Machine-learning estimates, not calculations

compound & space group & system & method & remark & result \\
\hline
ordered Hf₀.₅Zr₀.₅O₂ & Pc & v_Hf–N_O pair, chemically ordered alloy & ML-DFT-HSE06 & shallow levels aren't counted & transition level above valence band (-2/-3) 2.91 eV \\
wurtzite zinc(II) oxide & - & vanadium in an interstitial position complexed with H in an interstitial position & ML-estimated DFT-HSE06 & shallow levels aren't counted & transition level above valence band (+3/+2) 1.35 eV \\